Estimated by a model fitted to DFT

At the ML-predicted r²SCAN+rVV10 level, TiN (001) on MoO₃ (100) (molybdite structure) (remark: this method failed a lab check: a work of adhesion's change between two substrates) shows an interfacial cleavage energy of 1.5 J m⁻².

According to ML-predicted r²SCAN+rVV10, Zr₃Te (110) on NaMgF₃ (010) (remark: this method failed a lab check: work of separation) has a work of separation (WoS) of 1 J m⁻².

According to ML-predicted r²SCAN+rVV10, Pm-3m CuAu3(100) on I-4 ZnAl2Se4(001) (remark: this method failed a lab check: work of separation) has a work of separation (WoS) of 1.5 J m⁻².

At the ML-predicted r²SCAN+rVV10 level, ZrPtGe (100) on BaMoO₄ (112) (remark: this method failed a lab check: work of separation) shows a work of separation (WoS) of 2.4 J m⁻².

At the ML-predicted r²SCAN+rVV10 level, P63/mmc ZrNi3(0001) on Pm-3m ScPt(111) shows a work of separation (WoS) of 3.4 J m⁻².

According to ML-predicted r²SCAN+rVV10, Sb₂S₃ (100) on CaGeN₂ (001) has a work of separation (WoS) of 0.8 J m⁻².

At the ML-predicted r²SCAN+rVV10 level, cubic CdSe (110) on CuScS₂ (112̄0) shows a work of separation (WoS) of 0.5 J m⁻².

According to ML-predicted r²SCAN+rVV10, P-3m1 BaMg2As2(10-11) on Fm-3m Xe(100) has a work of separation (WoS) of 0.2 J m⁻².

According to ML-predicted r²SCAN+rVV10, Zr₅Al₃C (101̄0) on Hf (0001) has a work of separation (WoS) of 3.5 J m⁻².

According to ML-predicted r²SCAN+rVV10, Fm-3m Au(110) on P6/mmm YB2(10-11) has a work of separation (WoS) of 2.8 J m⁻².

At the ML-predicted r²SCAN+rVV10 level, P63mc MoN(10-10) on I4/mcm Mo2B(001) shows a work of separation (WoS) of 5.2 J m⁻².

At the ML-predicted r²SCAN+rVV10 level, IrGe₄ (0001) on 4H SiC (0001)B (remark: this method failed a lab check: work of separation) shows a work of separation (WoS) of 3.4 J m⁻².